Estimates from a network trained on simulations for real and hypothetical materials (not simulated directly).

Formula & Symmetry & System & Theory & Remark & Result \\
\hline
Mg7ScCuSn3Bi2O19 & P-1, #2 & - & ML-r²SCAN & - & estimated band gap Eg 0.64 eV \\
Ni2Cu2Ti3Ge & P4/mmm, #123 & - & ML-r²SCAN+rVV10 & - & estimated band gap Eg 0.00 eV \\
Pnma CaZrO3(100) with a Pnma PdGe(101) overlayer & - & - & ML-r²SCAN+rVV10 with HSE06 band edges & this method failed a lab check & Schottky barrier height for electrons 1.94 eV \\
WNi3Cu2 (10-13) surface & P-3m1, #164 & - & an ML model of the study of adsorption in HSE06 (starting from r²SCAN's structures) & - & HSE06 ΔE_ads(F) -1.15 eV \\
Immm CsS(101) on Pn-3m Cu2O(111) & - & - & ML-r²SCAN+rVV10 with HSE06 band edges & - & valence-band offset (CsS minus Cu2O) -0.60 eV \\
crystalline AlNb–amorphous HfO2 interface & - & - & ML-r²SCAN & a learned potential made the glass; this method failed a lab check & effective metal work function 3.71 eV \\
Na2S5 & P212121 & (012) surface & ML-r²SCAN+rVV10 & - & surface energy σ 0.29 J m⁻² \\
Ca3N2 & Pbcn & - & ML-HSE & - & estimated band gap Eg 2.16 eV \\
Mg3VS4 & Pm-3m, #221 & - & ML-r²SCAN+rVV10 & without LO-TO splitting & highest phonon wavenumber at q = 0 (without LO–TO splitting) 326 cm-1 \\
Zr7GeS16 & P2, #3 & - & ML-r²SCAN+rVV10 & - & average linear thermal expansivity at T = 300 K 10.8 10⁻⁶/K \\
CuSe2 on CdSe(0001) & - & - & ML-r²SCAN with HSE06 band edges & this method failed a lab check & Schottky barrier height for electrons 0.31 eV \\
Ra2CaSeO6 & Fm-3m, #225 & - & ML-r²SCAN & - & estimated band gap Eg 2.73 eV \\